Machine-learning estimates, not calculations

At the ML-HSE06 level, the carbon-copper pair (C_{i}–Cu_{i}) in m-hafnium oxide shows an association energy (C_{i}^{2-} + Cu_{i}^{0} → (C_{i}-Cu_{i})^{2-}, energy cost of separating the pair) of 1.42 eV.

According to ML-estimated HSE06, Zr on Ga's site next to interstitial K in zinc-blende GaAs in F-43m has an association energy (Zr_{Ga}^{+} + K_{i}^{+} + 2 e⁻ → (Zr_{Ga}-K_{i})^{0}, energy cost of separating the pair) of -0.03 eV.

At the ML-estimated HSE06 level, C on N's site next to La on Ga's site in wurtzite GaN in P63mc shows an association energy (C_{N}^{0} + La_{Ga}^{0} → (C_{N}-La_{Ga})^{0}, energy cost of separating the pair) of 0.41 eV.

According to ML-estimated HSE06, N on O's site next to Re on Si's site in alpha-quartz SiO2 in P3221 has an association energy (neutral pair from neutral constituents, energy cost of separating the pair) of 3.04 eV.

According to estimated HSE06, the gallium-silicon pair (Ga_{Al}–Si_{Al}) in cubic aluminum arsenide has an association energy (Fermi energy at the valence band edge, energy cost of separating the pair) of 0.03 eV.

At the ML-HSE06 level, the calcium-chlorine pair (Ca_{Ga}–Cl_{i}) in beta-gallium oxide in C2/m shows an association energy (Ca_{Ga}^{+} + Cl_{i}^{+} → (Ca_{Ga}-Cl_{i})^{2+}, energy cost of separating the pair) of 0.57 eV.

According to estimated HSE06, a substitutional beryllium impurity at the aluminum site neighboring interstitial vanadium in 2H-aluminum nitride has an association energy (Be_{Al}^{-} + vanadium_{i}^{3+} → (Be_{Al}-vanadium_{i})^{2+}, energy cost of separating the pair) of 2.89 eV.

According to estimated HSE06, the carbon-titanium pair (C_{Al}–Ti_{Al}) in θ-alumina has an association energy (C_{Al}^{+} + Ti_{Al}^{0} → (C_{Al}-Ti_{Al})^{+}, energy cost of separating the pair) of 0.4 eV.

At the surrogate HSE06 level, Cl on Te's site next to Hf on Cd's site in zinc-blende CdTe in F-43m shows an association energy (neutral pair from neutral constituents, energy cost of separating the pair) of 0.44 eV.

At the ML-estimated HSE06 level, the gold-fluorine pair (Au_{C}–F_{i}) in 4H-silicon carbide shows an association energy (Au_{C}^{0} + F_{i}^{-} → (Au_{C}-F_{i})^{-}, energy cost of separating the pair) of 1.08 eV.

At the ML-HSE06 level, the calcium-gallium pair (Ca_{W}–Ga_{W}) in 2H-tungsten disulfide in P63/mmc shows an association energy (Ca_{W}^{-} + Ga_{W}^{-} → (Ca_{W}-Ga_{W})^{2-}, energy cost of separating the pair) of 0.48 eV.

According to surrogate HSE06, the aluminum-titanium pair (Al_{La}–Ti_{La}) in hexagonal lanthanum oxide has an association energy (Al_{La}^{0} + Ti_{La}^{0} → (Al_{La}-Ti_{La})^{0}, energy cost of separating the pair) of 0.15 eV.

According to ML-HSE06, In on Ge's site next to Sr on Ge's site in rutile GeO2 in P42/mnm has an association energy (Fermi energy at mid-gap, energy cost of separating the pair) of -0.66 eV.

At the estimated HSE06 level, the rhenium-beryllium pair (Re_{Zn}–Be_{i}) in wurtzite zinc oxide shows an association energy (Re_{Zn}^{+} + Be_{i}^{2+} → (Re_{Zn}-Be_{i})^{3+}, energy cost of separating the pair) of -1.07 eV.

According to ML-estimated HSE06, the scandium-manganese pair (Sc_{Si}–Mn_{i}) in diamond cubic silicon in Fd-3m has an association energy (neutral pair from neutral constituents, energy cost of separating the pair) of 1.74 eV.

At the ML-predicted HSE06 level, the carbon-copper pair (C_{i}–Cu_{i}) in cassiterite (tin dioxide) shows an association energy (C_{i}^{2+} + Cu_{i}^{+} → (C_{i}-Cu_{i})^{3+}, energy cost of separating the pair) of -0.05 eV.

According to ML-estimated HSE06, the gallium-vacancy pair (Ga_{N}–Vac_{Si}) in beta-silicon nitride has an association energy (Ga_{N}^{2+} + Vac_{Si}^{0} → (Ga_{N}-Vac_{Si})^{2+}, energy cost of separating the pair) of 7.61 eV.

According to ML-predicted HSE06, Sb on Zr's site next to a vacancy of Zr in HfZrO4 in Pc (an ordered alloy) has an association energy (Sb_{Zr}^{+} + Vac_{Zr}^{2-} → (Sb_{Zr}-Vac_{Zr})^{-}, energy cost of separating the pair) of 0.56 eV.

According to surrogate HSE06, Ba on In's site next to P on O's site in InGaZnO4 in P2/m (an ordered alloy) has an association energy (Fermi energy at mid-gap, energy cost of separating the pair) of 1.81 eV.

At the ML-estimated HSE06 level, the carbon-molybdenum pair (C_{N}–Mo_{B}) in c-boron nitride shows an association energy (C_{N}^{-} + Mo_{B}^{0} → (C_{N}-Mo_{B})^{-}, energy cost of separating the pair) of 0.39 eV.

At the surrogate HSE06 level, the copper-gallium pair (Cu_{Hf}–Ga_{O}) in zircon-type hafnium silicate shows an association energy (Cu_{Hf}^{2-} + Ga_{O}^{+} → (Cu_{Hf}-Ga_{O})^{-}, energy cost of separating the pair) of 3.63 eV.

At the ML-predicted HSE06 level, the lutetium-strontium pair (Lu_{Al}–Sr_{La}) in rhombohedral lanthanum aluminate shows an association energy (Lu_{Al}^{0} + Sr_{La}^{-} → (Lu_{Al}-Sr_{La})^{-}, energy cost of separating the pair) of 0.06 eV.

According to ML-estimated HSE06, the iodine-niobium pair (I_{Sb}–Nb_{Ga}) in zinc-blende gallium antimonide in F-43m has an association energy (I_{Sb}^{2+} + Nb_{Ga}^{0} → (I_{Sb}-Nb_{Ga})^{2+}, energy cost of separating the pair) of 0.3 eV.

According to ML-predicted HSE06, the silver-chlorine pair (Ag_{Zn}–Cl_{i}) in zinc-blende ZnSe in F-43m has an association energy (Ag_{Zn}^{0} + Cl_{i}^{+} → (Ag_{Zn}-Cl_{i})^{+}, energy cost of separating the pair) of 0.36 eV.